Calculated results with some random noise added

diamond cubic Si (Fd-3m), Au substituting for Si next to an extra, interstitial C atom | approximate HSE06 (remark: Au_Si–C_i can rearrange into a lower defect) | binding energy (positive if they attract) (Au_Si(0) + C_i(0) → Au_Si–C_i(0)) 1.81 eV
o-HfO2 (Pca21), missing O atom beside a C atom occupying an O site | approximate HSE06 (remark: the host may rearrange around C_O–v_O(+8); C_O–v_O(+8) may not be converged; the host may rearrange around C_O(+6); C_O(+6) may not be converged) | complex binding energy for total charge +8 -2.36 eV